| Crystal | Symmetry | Case | Method | Remark | Result |
|---|---|---|---|---|---|
| amorphous Ni72Ca19Al9 oxide | - | - | ML-r²SCAN+rVV10 | a learned potential made the glass | formation energy -1.93 eV/atom |
| RbInGeCl₆ | P312 | - | ML-r²SCAN+rVV10 | - | predicted band gap 3.27 eV |
| (010) Mo₅B₆ surface | Cmmm | - | ML-BEEF-vdW, on RPBE's structures | - | adsorption energy of CO by BEEF-vdW -1.48 eV |
| (10-2) AlSi₃N₅ surface | P2₁ | - | ML-r²SCAN | - | ionization potential 5.89 eV |
| PdPb on HfO₂ | - | - | ML-r²SCAN | a learned potential made the glass; this method failed a lab check | effective work function 4.25 eV |
| VNi12CuMg2 | P4/mmm | (221) surface | ML-r²SCAN | - | surface energy 2.15 J/m² |
| glassy arsenic-selenium-sulfur (33 at.% As, 26 at.% Se and 41 at.% S) | - | - | ML-r²SCAN+rVV10 | a learned potential made the glass | density 3.51 g/cm³ |
| Ge₂H₄LiNaO₅ | P-1 | - | ML-HSE | - | predicted band gap 5.24 eV |
| Ti₂CoAs | P2₁/m | - | ML-r²SCAN | - | bulk modulus 153 GPa |
| crystalline Nb₃BiC₄ on ZrO₂, with 4.5 O/nm² at the interface | - | - | ML-r²SCAN | a learned potential made the glass; this method failed a lab check | effective work function 3.93 eV |
| Tl₂CaO₂ | R-3m | - | ML-r²SCAN+rVV10 | - | mean electron effective mass 0.40 electron masses |
| Zn₀.₃₁₂₅Mg₀.₆₈₇₅S₀.₀₆₂₅Te₀.₉₃₇₅/Hg₀.₅Zn₀.₀₆₂₅Mg₀.₄₃₇₅Te heterojunction, strained to CdTe (110) | - | - | ML-HSE06+SOC | this method failed a lab check | hole barrier from the first layer into the second -0.38 eV |
| BaSrLa₄Mn₂O₁₀ | Pmn2₁ | - | ML-r²SCAN | - | hole mass 12.2 m_e |
| Ca₂VWO₆ | P2₁/c | O vacancy | ML-HSE | further charges may be stable | transition level above valence band (+1/0) 0.96 eV |
| In5P3S3 | Pmm2 | (121) surface | ML-r²SCAN+rVV10 | - | surface energy 0.73 J/m² |
| Mg₅TeSe₄ | I4/mmm | - | ML-r²SCAN | - | hole mass 0.78 m_e |